Compound, Space group, Functional, Elastic constant (C13) [GPa]
orthorhombic CaSrMgAs₂, Cmc2₁, ML-r²SCAN+rVV10 and r²SCAN, 28